Surrogate-model predictions

We ran ML-estimated r2SCAN+rVV10 on a P4/mmm TiAlN2 (001) [rock salt (100)]/Pm-3m neodymium hexaboride (111) junction and found that its work of separation is 1.7 J/m².
When a P-3m1 Co2AlSi2 (01-11)/F-43m TiPtGe (100) junction is calculated with ML-estimated r2SCAN+rVV10 (remark: this method failed a lab check: work of separation), the work of separation is 3 J/m².
We ran ML-estimated r2SCAN+rVV10 on a P4/mmm CuAu (110)/F-43m gallium nitride (110) junction (remark: this method failed a lab check: work of separation) and found that its work of separation is 1.8 J/m².
We ran ML-estimated r2SCAN+rVV10 on a Pnma calcium zirconate (100)/P-4m2 Ga2AsP (100) [zincblende (110)] junction and found that its work of separation is 1.4 J/m².
We ran ML-estimated r2SCAN+rVV10 on a Pm-3m Cu3Au (100)/I4/mcm ditantalum boride (001) junction and found that its work of separation is 4.5 J/m².
When a P6222 niobium digermanide (0001)/Pmmn Cu3Al (021) junction is calculated with ML-estimated r2SCAN+rVV10, the work of separation is 3 J/m².
When Pm-3m RuAl(110) on Pnnm CuSe2(101) is calculated with ML-estimated r2SCAN+rVV10, the work of separation is 2.5 J/m².
We ran ML-estimated r2SCAN+rVV10 on a R-3 Mo3Te4 (10-11)/I4/mmm calcium peroxide (001) junction (remark: this method failed a lab check: work of separation) and found that its work of separation is 0.3 J/m².
When a Fd-3m YRh2 (111)/Pnma lanthanum ferrite (110) junction is calculated with ML-estimated r2SCAN+rVV10 (remark: this method failed a lab check: work of separation), the work of separation is 2.8 J/m².
We ran ML-estimated r2SCAN+rVV10 on a Fddd titanium digermanide (111)/Fm-3m gold (100) junction and found that its work of separation is 2 J/m².
When a Pnma yttrium orthoaluminate (001)/R-3c lanthanum aluminate (10-14) junction is calculated with ML-estimated r2SCAN+rVV10, the work of separation is 3.8 J/m².
We ran ML-estimated r2SCAN+rVV10 on Fm-3m Li3Sb(100) on Fm-3m SrO(100) and found that its work of separation is 1 J/m².
When a P63/mmc titanium silicon carbide (0001)/P-1 CaGe2O5 (010) junction is calculated with ML-estimated r2SCAN+rVV10 (remark: this method failed a lab check: work of separation), the work of separation is 2.7 J/m².
We ran ML-estimated r2SCAN+rVV10 on P4/nmm ZrSiS(001) on P-421m BaTe3(001) (remark: this method failed a lab check: work of separation) and found that its work of separation is 0.3 J/m².
We ran ML-estimated r2SCAN+rVV10 on an Im-3m tantalum (110)/Imma Ca3GeO (121) junction (remark: this method failed a lab check: work of separation) and found that its work of separation is 1.2 J/m².
When titanium (0001) deposited on tungsten dioxide (111) is calculated with ML-estimated r2SCAN+rVV10 (remark: this method has passed no lab check, and failed one on pairs that react), the work of separation is 4.1 J/m².